Estimated by a model fitted to DFT

formula  method  remark  work of separation [J/m²]
C15 ZrW2(110) covered by L12 NbRh3(100)  ML-estimated r2SCAN+rVV10  -  5.4
1T-PtTe2(0001) covered by hexagonal NbN(10-10)  ML-estimated r2SCAN+rVV10  -  0.5
film of Ba(110) on AlN(10−10) (wurtzite structure)  ML-estimated r2SCAN+rVV10  this method failed its lab check  1.6
orthorhombic ZrGe2(001) covered by hcp Os(0001)  ML-estimated r2SCAN+rVV10  -  3.4
Pa-3 CuS2(100) on P63/mmc CuAlO2(10-10)  ML-estimated r2SCAN+rVV10  this method failed a lab check: work of separation  0.4
cubic antiperovskite Ca3PN(100) covered by β′-NbRu(101)  ML-estimated r2SCAN+rVV10  this method failed a lab check: work of separation  2.2
rhombohedral InF3(01-12) covered by cubic GaAs(110)  ML-estimated r2SCAN+rVV10  -  0.8
wurtzite CuI(10-10) covered by 1T-PtTe2(0001)  ML-estimated r2SCAN+rVV10  this method failed a lab check: work of separation  0.5
Fm-3m ScAs(100) on Fd-3m MgCu2(100)  ML-estimated r2SCAN+rVV10  -  1.6
B27-TiB(001) covered by C15 NdMg2(100)  ML-estimated r2SCAN+rVV10  -  3.5
fluorite ThO2(111) covered by rhombohedral RbSmO2(10-11)  ML-estimated r2SCAN+rVV10  -  0.3
Pm-3m LuMg(111) on Fm-3m BaF2(111)  ML-estimated r2SCAN+rVV10  this method failed a lab check: work of separation  1.1
Cmcm Nb2B3(010) on P21/c Pt5Se4(001)  ML-estimated r2SCAN+rVV10  -  3
orthorhombic KCuO2(010) covered by hexagonal CaAgAs(10-10)  ML-estimated r2SCAN+rVV10  -  1.3
tetragonal Ti2N(111) covered by CsCl-type PrCd(110)  ML-estimated r2SCAN+rVV10  -  2.6
orthorhombic PtGe2(010) covered by cubic YPd3(111)  ML-estimated r2SCAN+rVV10  -  2.6
TiN(001) on WSi2(101) (molybdenum disilicide structure)  ML-estimated r2SCAN+rVV10  this method has passed no lab check, and failed one on pairs that react  1.8
P-3m1 Sc2C(0001) on Pnma CaZrO3(010)  ML-estimated r2SCAN+rVV10  this method failed a lab check: work of separation  1.8
Fm-3m NiSi2(111) on P63/mmc Hf3Al3C5(0001)  ML-estimated r2SCAN+rVV10  -  2.7
wurtzite-derived Zn2PN3(100) covered by tetragonal FePt(100)  ML-estimated r2SCAN+rVV10  this method failed a lab check: work of separation  1.6
spinel MgSc2S4(100) covered by ferroelectric orthorhombic ZrO2(100)  ML-estimated r2SCAN+rVV10  -  1.5
Ga(010) on LiYF4(101) (scheelite structure)  ML-estimated r2SCAN+rVV10  this method failed a lab check: a work of adhesion's change between two substrates  0.4
tetragonal Cs2HgO2(001) covered by chalcopyrite CuAlTe2(110)  ML-estimated r2SCAN+rVV10  -  0.4
hexagonal Ti2AlC(0001) covered by bcc K(111)  ML-estimated r2SCAN+rVV10  -  0.9
hexagonal InGaO3(10-12) covered by bcc Nb(100)  ML-estimated r2SCAN+rVV10  this method failed a lab check: work of separation  3.4
tetragonal CdSnP2(101) covered by tetragonal AgInS2(101)  ML-estimated r2SCAN+rVV10  -  1
hexagonal MgB2(10-10) covered by fcc Co(100)  ML-estimated r2SCAN+rVV10  -  5.4
F-43m BAs(100) on F-43m YPtSb(100)  ML-estimated r2SCAN+rVV10  -  1.7
P6/mmm ThNi2(10-10) on F-43m SiGe(110)  ML-estimated r2SCAN+rVV10  this method failed a lab check: work of separation  4.3
P4/nmm WO3(001) on Pmc21 AlGaN2(100) [wurtzite (11-20)]  ML-estimated r2SCAN+rVV10  -  1.1
palmierite-type Sr3V2O8(0001) covered by hexagonal Ru(0001)  ML-estimated r2SCAN+rVV10  this method failed a lab check: work of separation  0.9
P63/mmc AlTi4N3(0001) on P63/mcm Zr5Si3(0001)  ML-estimated r2SCAN+rVV10  -  4.2